Properties predicted by machine learning for possibly hypothetical materials:

(001) orthorhombic Al2PuBa4As2S12 surface (No. 62), from the bulk band edges by ML-DFT-HSE06 -> ionization energy 5.83 eV